Estimated by a model fitted to DFT

Ima2 Ba2In2O5(100) on I-4 ZnAl2Te4(100) by surrogate r2SCAN+rVV10 → work of interfacial separation 1.83 J m⁻²
P42/n Hf3Ge(100) on F-43m GaAs(100) by surrogate r2SCAN+rVV10 (remark: this method failed a lab check: work of separation) → work of interfacial separation 3.1 J m⁻²
Rh(111) deposited on RuB$_{2}$(210) by surrogate r2SCAN+rVV10 (remark: this method has passed no lab check, and failed one on pairs that react) → work of separation (WoS) 4.26 J m⁻²
Pnma PbBr2(101) on F-43m AgI(110) by surrogate r2SCAN+rVV10 → work of interfacial separation 0.33 J m⁻²
Pt(111)/CuRhO$_{2}$(10$\bar{1}$4) by surrogate r2SCAN+rVV10 (remark: this method failed a lab check: work of separation) → work of interfacial separation 2.15 J m⁻²
Ir$_{2}$P(110)/AlSb(110) by surrogate r2SCAN+rVV10 (remark: this method failed a lab check: work of separation) → work of interfacial separation 2.37 J m⁻²
PdCoO$_{2}$(0001)/Pd$_{2}$Ge(11$\bar{2}$1) by surrogate r2SCAN+rVV10 → work of interfacial separation 4.12 J m⁻²
Zr$_{3}$Al$_{3}$C$_{5}$(0001)/HgCdO$_{2}$(010) by surrogate r2SCAN+rVV10 (remark: this method failed a lab check: work of separation) → work of interfacial separation 3.07 J m⁻²
Ni$_{3}$B(010)/Zr$_{3}$AlN(021) by surrogate r2SCAN+rVV10 → work of interfacial separation 4.97 J m⁻²
K(110) deposited on BaO-terminated BaZrO$_{3}$(001) by surrogate r2SCAN+rVV10 (remark: this method failed a lab check: a work of adhesion's change between two substrates) → work of separation (WoS) 0.31 J m⁻²
Cr$_{2}$AlC(0001)/BaAgP(10$\bar{1}$0) by surrogate r2SCAN+rVV10 (remark: this method failed a lab check: work of separation) → work of interfacial separation 1.47 J m⁻²
CoSi$_{2}$(111)/Ti$_{3}$Al(0001) by surrogate r2SCAN+rVV10 → work of interfacial separation 3.93 J m⁻²
I4/mmm Ba2SnO4(001) on Fm-3m CaF2(110) by surrogate r2SCAN+rVV10 → work of interfacial separation 0.58 J m⁻²
SrMg(100)/InAs(100) by surrogate r2SCAN+rVV10 (remark: this method failed a lab check: work of separation) → work of interfacial separation 2.48 J m⁻²
Pm-3m Pd3Sn(100) on Cmcm CrB(111) by surrogate r2SCAN+rVV10 → work of interfacial separation 3.62 J m⁻²
La(001) deposited on PdSi(111) by surrogate r2SCAN+rVV10 (remark: this method has passed no lab check, and failed one on pairs that react) → work of separation (WoS) 2.9 J m⁻²